Please note that all values here are machine-learned estimates of the indicated method's results, not actual calculations or measurements. Some random noise has been added.

Within the ML-estimated HSE06 approximation, the pairwise binding energy for a single C atom replacing Si adjacent to an extra S atom between lattice sites in SiGe (F-43m) (remark: all defects neutral) takes the value 0.69 eV.
The short answer is that the ML-estimated HSE06 pair binding energy for the Cu_Ge substitutional defect adjacent to one Sc atom in an interstitial position in SiGe (remark: all defects neutral) is 2.6 eV.
The value we adopt for the ML-estimated HSE06 pair binding energy (neutral charge states, negative if unbound) of the nearest-neighbour pair of substitutional In and the Cu interstitial in silicon is 1.5 eV.
Using ML-estimated HSE06, we find that the binding energy (neutral pair relative to its separate neutral parts, positive if bound) for a single Sc atom replacing Si immediately neighbouring Sb at a site normally held by Ge in SiGe is 1.79 eV.
For reference, the ML-estimated HSE06 pair binding energy for one Zr atom in an interstitial position and a substitutional Hf atom on neighbouring sites in Si (remark: all defects neutral) is 1.14 eV.
